Estimates for ideal, clean interfaces

| formula | method | remark | work of separation [J/m²] |
|---|---|---|---|
| Ce(001) bonded to SnO2(101) (rutile type) | surrogate r²SCAN+rVV10 | this method failed a lab check: a work of adhesion's change between two substrates | 6.24 |
| I4/mmm La2BiO2(103) on C2/m AlNbO4(001) | surrogate r²SCAN+rVV10 | this method failed a lab check: work of separation | 0.95 |